Estimates from a network trained on simulations for possibly hypothetical materials (not calculations):

## Ba2HfSe4 in I4/mmm
ML-r²SCAN+rVV10 results
stiffness coefficient c66: 26 GPa

## Mg2SrPN in Cmcm
ML-r2SCAN results
B/G: 1.4